Machine-learning estimates, not calculations

crystal & space group & system & theory & remark & result \\
\hline
SiO2 & P3221 & Se migration by the vacancy mechanism, α-quartz, on O's site, paired with a vacancy of O, charge -2 & ML-estimated r²SCAN & - & migration barrier 4.85 eV \\
AlN & P63mc & Sb migration by the interstitial mechanism, wurtzite, charge 0 & ML-predicted r²SCAN & - & migration barrier 1.36 eV \\
4H-SiC & - & V$_{\mathrm{C}}$–Cr$_{\mathrm{i}}$ pair & surrogate HSE & shallow levels aren't counted & charge-state transition level (3+/2+) under the CBM 2.91 eV \\
beta-Ga$_2$O$_3$ & - & S$_{\mathrm{O}}$–Ni$_{\mathrm{i}}$ pair & surrogate HSE & - & binding energy (E$_F$ = E$_v$ + E$_g$/2, energy cost of separating the pair) 0.17 eV \\
zincblende SiGe & - & Al$_{\mathrm{Ge}}$–B$_{\mathrm{Si}}$ pair, an ordered alloy & estimated HSE & - & binding energy ((Al$_{\mathrm{Ge}}$-B$_{\mathrm{Si}}$) (q = 0) formed from Al$_{\mathrm{Ge}}$ (q = -1) + B$_{\mathrm{Si}}$ (q = -1) + 2 h⁺, energy cost of separating the pair) -0.1 eV \\
o-HfO$_2$ & #29 & Fe$_{\mathrm{Hf}}$–V$_{\mathrm{O}}$ pair & estimated HSE & shallow levels aren't counted & charge-state transition level (+/0) referenced to the VBM 2.63 eV \\
2H-MoS2 & P63/mmc & Mg on Mo's site next to Ti on Mo's site & ML-predicted HSE & shallow levels aren't counted & charge-state transition level (2-/3-) referenced to the VBM 1.19 eV \\
hexagonal La$_2$O$_3$ & - & diffusion of the As$_{\mathrm{O}}$-V$_{\mathrm{O}}$ complex, q=+1 & ML-predicted r²SCAN & - & migration barrier 1.91 eV \\
zircon-type HfSiO$_4$ & - & W$_{\mathrm{i}}$ migration, q=+1 & ML-HSE & - & migration barrier 1.24 eV \\
sapphire (Al$_2$O$_3$) & - & Be$_{\mathrm{i}}$–Cu$_{\mathrm{i}}$ pair & ML-estimated HSE & - & binding energy ((Be$_{\mathrm{i}}$-Cu$_{\mathrm{i}}$) (q = -1) formed from Be$_{\mathrm{i}}$ (q = 0) + Cu$_{\mathrm{i}}$ (q = -1), energy cost of separating the pair) 1.05 eV \\
Ge & - & O$_{\mathrm{i}}$ migration, q=-2 & ML-r²SCAN & - & migration barrier 1.27 eV \\
rhombohedral LiTaO$_3$ & - & interstitial vanadium diffusion, q=+5 & ML-r²SCAN & - & migration barrier 2.77 eV \\
InP & - & Al$_{\mathrm{In}}$–B$_{\mathrm{In}}$ pair & ML-HSE & - & binding energy (n-type limit, E$_F$ = E$_c$, energy cost of separating the pair) -0.11 eV \\
CuAu-type InGaAs$_2$ & - & La$_{\mathrm{Ga}}$–Zn$_{\mathrm{Ga}}$ pair, an ordered alloy & estimated HSE & - & binding energy ((La$_{\mathrm{Ga}}$-Zn$_{\mathrm{Ga}}$) (q = -1) formed from La$_{\mathrm{Ga}}$ (q = 0) + Zn$_{\mathrm{Ga}}$ (q = -1), energy cost of separating the pair) 0.03 eV \\
beta-Si$_3$N$_4$ & - & B$_{\mathrm{Si}}$–Zn$_{\mathrm{Si}}$ pair & estimated HSE & shallow levels aren't counted & charge-state transition level (0/-) under the CBM 5.14 eV \\
CdTe & - & Br$_{\mathrm{Te}}$–Na$_{\mathrm{Cd}}$ pair & ML-estimated HSE & - & binding energy (E$_F$ = E$_v$ + E$_g$/2, energy cost of separating the pair) 0.74 eV \\
anatase (TiO$_2$) & - & V$_{\mathrm{O}}$–Mn$_{\mathrm{i}}$ pair & ML-HSE & - & binding energy ((V$_{\mathrm{O}}$-Mn$_{\mathrm{i}}$) (q = +7) formed from V$_{\mathrm{O}}$ (q = +2) + Mn$_{\mathrm{i}}$ (q = +5), energy cost of separating the pair) -0.53 eV \\
baddeleyite (ZrO$_2$) & - & Li$_{\mathrm{i}}$–O$_{\mathrm{i}}$ pair & ML-estimated HSE & - & binding energy (neutral pair from neutral constituents, energy cost of separating the pair) 2.69 eV \\
h-BN & P63/mmc & Y on B's site next to interstitial F & ML-HSE & - & binding energy (neutral pair from neutral constituents, energy cost of separating the pair) 2.54 eV \\
α-quartz GeO$_2$ & - & Sb$_{\mathrm{i}}$ migration, q=+5 & surrogate r²SCAN & - & migration barrier 1.66 eV \\
GaAs & - & Fe$_{\mathrm{Ga}}$–Si$_{\mathrm{As}}$ pair & surrogate HSE & shallow levels aren't counted & charge-state transition level (-/2-) under the CBM 0.28 eV \\
rutile SnO$_2$ & - & Sc$_{\mathrm{Sn}}$–K$_{\mathrm{i}}$ pair & ML-predicted HSE & - & binding energy ((Sc$_{\mathrm{Sn}}$-K$_{\mathrm{i}}$) (q = +1) formed from Sc$_{\mathrm{Sn}}$ (q = 0) + K$_{\mathrm{i}}$ (q = +1), energy cost of separating the pair) 0.38 eV \\
bixbyite In$_2$O$_3$ & - & S$_{\mathrm{O}}$–F$_{\mathrm{i}}$ pair & ML-estimated HSE & - & binding energy ((S$_{\mathrm{O}}$-F$_{\mathrm{i}}$) (q = +3) formed from S$_{\mathrm{O}}$ (q = +4) + F$_{\mathrm{i}}$ (q = -1), energy cost of separating the pair) 1.78 eV \\
2H-WS$_2$ & #194 & Be$_{\mathrm{W}}$–V$_{\mathrm{W}}$ pair & ML-predicted HSE & shallow levels aren't counted & charge-state transition level (-/2-) referenced to the VBM 0.67 eV \\
GaN & - & Cl$_{\mathrm{N}}$–Sn$_{\mathrm{Ga}}$ pair & ML-predicted HSE & - & binding energy ((Cl$_{\mathrm{N}}$-Sn$_{\mathrm{Ga}}$) (q = +3) formed from Cl$_{\mathrm{N}}$ (q = +2) + Sn$_{\mathrm{Ga}}$ (q = +1), energy cost of separating the pair) -1.42 eV \\
GaP & - & Li$_{\mathrm{Ga}}$–O$_{\mathrm{P}}$ pair & ML-HSE & shallow levels aren't counted & acceptor ionization energy (0/-) 0.2 eV \\
2H-WSe$_2$ & - & Al$_{\mathrm{W}}$–Sn$_{\mathrm{W}}$ pair & ML-HSE & shallow levels aren't counted & charge-state transition level (2-/3-) referenced to the VBM 0.95 eV \\
monoclinic InGaZnO$_4$ & #10 & Mn$_{\mathrm{Ga}}$–Sn$_{\mathrm{In}}$ pair, an ordered alloy & estimated HSE & - & binding energy (neutral pair from neutral constituents, energy cost of separating the pair) 0.03 eV \\
cubic Sc$_2$O$_3$ & - & vanadium interstitial adjacent to the vanadium interstitial & ML-predicted HSE & shallow levels aren't counted & charge-state transition level (5+/4+) referenced to the VBM 1.77 eV \\
cubic Y2O3 & Ia-3 & Ge on Y's site next to interstitial Co & ML-predicted HSE & - & binding energy ((Ge$_{\mathrm{Y}}$-Co$_{\mathrm{i}}$) (q = -2) formed from Ge$_{\mathrm{Y}}$ (q = -2) + Co$_{\mathrm{i}}$ (q = 0), energy cost of separating the pair) 1.36 eV \\
YOF & R-3m & Zr migration by the vacancy mechanism, rhombohedral, on Y's site, paired with a vacancy of Y, charge -2 & estimated HSE & - & migration barrier 3.21 eV \\
HfZrO4 & Pc & Ca on Hf's site next to Ta on Hf's site, an ordered alloy & ML-HSE & shallow levels aren't counted & charge-state transition level (+/-) referenced to the VBM 1.01 eV \\